Ti3VC4 [Cmmm]; ML-r2SCAN; volume-normalized absorption cross section of a small nanosphere in water (700–1350 nm) 6.10 μm²/μm³
Sc4YPt2 [R-3m]; ML-r2SCAN; volume-normalized absorption cross section of a small nanosphere in water (700–1350 nm) 6.55 μm²/μm³
Ca₂Y₄As₃Sb₂ [Im3̄m, no. 229]; ML-r2SCAN+rVV10; volume-normalized absorption cross section of a small nanosphere in water (700–1350 nm) 5.01 μm²/μm³
ordered In₂.₅Al₀.₅Rh₂ [P4/mmm, no. 123]; ML-r2SCAN; volume-normalized absorption cross section of a small nanosphere in water (700–1350 nm) 5.70 μm²/μm³
HfCr₄Si₄ [Cmmm, no. 65]; ML-r2SCAN; volume-normalized absorption cross section of a small nanosphere in water (700–1350 nm) 4.42 μm²/μm³
LaAsO [P2₁/m, no. 11]; ML-r2SCAN; volume-normalized absorption cross section of a small nanosphere in water (700–1350 nm) 7.57 μm²/μm³
Cs₂Ba₂HgGeAu₇ [P4̄m2, no. 115]; ML-r2SCAN; volume-normalized absorption cross section of a small nanosphere in water (700–1350 nm) 8.31 μm²/μm³
Pr2Ta14ZnRh7N7 [P4/mmm]; ML-r2SCAN; volume-normalized absorption cross section of a small nanosphere in water (700–1350 nm) 4.92 μm²/μm³
CaRu₂Al₉ [Pm, no. 6]; ML-r2SCAN; volume-normalized absorption cross section of a small nanosphere in water (700–1350 nm) 4.88 μm²/μm³
YGa₆Au [P4/mmm, no. 123]; ML-r2SCAN; volume-normalized absorption cross section of a small nanosphere in water (700–1350 nm) 3.38 μm²/μm³
Gd₂Ni₄FeSn₃ [P4̄m2, no. 115]; ML-r2SCAN; volume-normalized absorption cross section of a small nanosphere in water (700–1350 nm) 6.78 μm²/μm³
Mg2Au3Al2 [C2/m]; ML-r2SCAN; volume-normalized absorption cross section of a small nanosphere in water (700–1350 nm) 3.75 μm²/μm³
Ca₂Ir₂GeAl₃ [Cm, no. 8]; ML-r2SCAN; volume-normalized absorption cross section of a small nanosphere in water (700–1350 nm) 5.80 μm²/μm³
Mg19Fe2Ir6Pt3 [C2]; ML-r2SCAN; volume-normalized absorption cross section of a small nanosphere in water (700–1350 nm) 4.70 μm²/μm³
Ni₃ZrGe₄ [Pm, no. 6]; ML-r2SCAN; volume-normalized absorption cross section of a small nanosphere in water (700–1350 nm) 4.44 μm²/μm³
Sc₂Mn₃AuSi₄ [P4̄m2, no. 115]; ML-r2SCAN; volume-normalized absorption cross section of a small nanosphere in water (700–1350 nm) 5.14 μm²/μm³
ordered Nb₃Ga₀.₂₅Al₀.₇₅ [Pmmm, no. 47]; ML-r2SCAN; volume-normalized absorption cross section of a small nanosphere in water (700–1350 nm) 4.23 μm²/μm³
Re6P13 [R-3]; ML-r2SCAN; volume-normalized absorption cross section of a small nanosphere in water (700–1350 nm) 1.78 μm²/μm³
Sc₄Pt₃Ga [P4/mmm, no. 123]; ML-r2SCAN; volume-normalized absorption cross section of a small nanosphere in water (700–1350 nm) 6.35 μm²/μm³
Y₅Ir₄In [P4/mmm, no. 123]; ML-r2SCAN; volume-normalized absorption cross section of a small nanosphere in water (700–1350 nm) 4.98 μm²/μm³
CaLaRh₅As₂ [P4/mmm, no. 123]; ML-r2SCAN; volume-normalized absorption cross section of a small nanosphere in water (700–1350 nm) 4.22 μm²/μm³
La₂Au₃InAl₄ [P4̄m2, no. 115]; ML-r2SCAN; volume-normalized absorption cross section of a small nanosphere in water (700–1350 nm) 7.20 μm²/μm³
C15 CeNi₂; ML-r2SCAN; volume-normalized absorption cross section of a small nanosphere in water (700–1350 nm) 3.55 μm²/μm³
IrAs₄ [P2₁/c, no. 14]; ML-r2SCAN+rVV10; volume-normalized absorption cross section of a small nanosphere in water (700–1350 nm) 4.98 μm²/μm³
Ba₄HfFe₂Au [P4₂/mmc, no. 131]; ML-r2SCAN+rVV10; volume-normalized absorption cross section of a small nanosphere in water (700–1350 nm) 7.43 μm²/μm³
Sc4PtCu2Zn [R-3m]; ML-r2SCAN; volume-normalized absorption cross section of a small nanosphere in water (700–1350 nm) 8.25 μm²/μm³
Au₄Al₃Ge [Pmm2, no. 25]; ML-r2SCAN; volume-normalized absorption cross section of a small nanosphere in water (700–1350 nm) 2.98 μm²/μm³
Ba₄Li₂MgAg₃Au₂ [Pmc2₁, no. 26]; ML-r2SCAN; volume-normalized absorption cross section of a small nanosphere in water (700–1350 nm) 6.15 μm²/μm³
GdSc₃Al₂Rh₃ [Cmcm, no. 63]; ML-r2SCAN; volume-normalized absorption cross section of a small nanosphere in water (700–1350 nm) 5.92 μm²/μm³
MgPd₃Sn [Cmcm, no. 63]; ML-r2SCAN; volume-normalized absorption cross section of a small nanosphere in water (700–1350 nm) 4.12 μm²/μm³
CaAu3Zn [I4mm]; ML-r2SCAN; volume-normalized absorption cross section of a small nanosphere in water (700–1350 nm) 4.28 μm²/μm³
PaCo2Zn [P63/mmc]; ML-r2SCAN; volume-normalized absorption cross section of a small nanosphere in water (700–1350 nm) 4.11 μm²/μm³